Task: estimate the ML-r²SCAN+rVV10 result for potassium hexachloropalladate(IV) (111) with a cubic gallium nitride (110) overlayer (remark: this method failed a lab check).
Answer: work of separation (WoS) 0.55 J/m^2

Task: estimate the ML-r²SCAN+rVV10 result for I4/mmm WSi2(001) on P63/mmc Pt2Si3(0001) (remark: this method failed a lab check).
Answer: work of separation (WoS) 3.06 J/m^2

Q: What does ML-r²SCAN+rVV10 give for Fm-3m Co2FeSi(111) on Pmn21 Ag3AsS4(010) (remark: this method failed a lab check)?
A: The work of separation (WoS) is 2.86 J/m^2.

Q: What does ML-r²SCAN+rVV10 give for P42/mnm MgH2(101) on I4/mmm Ba4Sb2O(001) (remark: this method failed a lab check)?
A: The work of separation (WoS) is 0.54 J/m^2.

Q: What does ML-r²SCAN+rVV10 give for magnesium germanide (111) with an AlB2-type yttrium disilicide (10-11) overlayer (remark: this method failed a lab check)?
A: The work of separation (WoS) is 0.88 J/m^2.

Task: estimate the ML-r²SCAN+rVV10 result for tetragonal germanium dioxide (110) with a palladium monotelluride (10-10) overlayer (remark: this method failed a lab check).
Answer: work of separation (WoS) 0.49 J/m^2

Q: What does ML-r²SCAN+rVV10 give for rubidium azide (001) with a zirconium disulfide (0001) overlayer (remark: this method failed a lab check)?
A: The work of separation (WoS) is 0.23 J/m^2.

Task: estimate the ML-r²SCAN+rVV10 result for ceria(111) with a platinum digermanide (010) overlayer (remark: this method failed a lab check).
Answer: work of separation (WoS) 1.30 J/m^2

Task: estimate the ML-r²SCAN+rVV10 result for scandium(III) sulfide (001) with a titanium(0001) overlayer (remark: this method failed a lab check).
Answer: work of separation (WoS) 2.22 J/m^2

Task: estimate the ML-r²SCAN+rVV10 result for antimony trisulfide (100) with an Y3TaO7(100) overlayer (remark: this method failed a lab check).
Answer: work of separation (WoS) 0.76 J/m^2

Task: estimate the ML-r²SCAN+rVV10 result for TiRe(110) with a silver copper sulfide (110) overlayer (remark: this method failed a lab check).
Answer: work of separation (WoS) 2.85 J/m^2

Q: What does ML-r²SCAN+rVV10 give for YGa2(10-11) with a TiAlN2(001) [rock salt (100)] overlayer, lattice match 2 (remark: this method failed a lab check)?
A: The work of separation (WoS) is 1.70 J/m^2.

Q: What does ML-r²SCAN+rVV10 give for aluminum diboride (0001) with a cobalt disilicide (111) overlayer (remark: this method failed a lab check)?
A: The work of separation (WoS) is 2.79 J/m^2.

Q: What does ML-r²SCAN+rVV10 give for barium orthostannate (001) with a platinum silicide (011) overlayer (remark: this method failed a lab check)?
A: The work of separation (WoS) is 1.44 J/m^2.

Q: What does ML-r²SCAN+rVV10 give for Fm-3m TaC(100) on P-3m1 Sb2Te(0001) (remark: this method failed a lab check)?
A: The work of separation (WoS) is 0.74 J/m^2.

Task: estimate the ML-r²SCAN+rVV10 result for Im-3m Nb(110) on Fd-3m LaMg2(111), fit 3 (remark: this method failed a lab check).
Answer: work of separation (WoS) 2.55 J/m^2